ML-r2SCAN+rVV10 predicts that amorphous Sb17Se64Te19 (remark: a learned potential made the glass) has a per-atom formation energy of -0.01 eV atom⁻¹.
ML-r2SCAN+rVV10 gives the (Li_Se + Se_Li) defect complex in Li4Se3 in #166 (charge: 0) an antisite pair formation energy (nearby sites) of 2.31 eV.
ML-r2SCAN predicts that SiO2/HfO2 (amorphous, dipole layer: Te oxide, cation dose: 10.9×10¹⁴/cm²) (remark: a learned potential made the glass; this method failed a lab check; the HfO2 is largely crystalline) has a threshold voltage shift of -0.913 V.
ML-r2SCAN with HSE06 band edges gives Va_O in bismuth antimonate in #88 (in the growth environment that most promotes this defect) (remark: further charges may be stable) a defect formation energy E^f for a mid-gap Fermi level of 0.64 eV.